# Approximate values from a learned model for real and hypothetical materials (not simulated directly)

Q: What does ML-HSE give for Cs2KU3N9O33 in P-1, #2?
A: The estimated bandgap energy is 4.36 eV.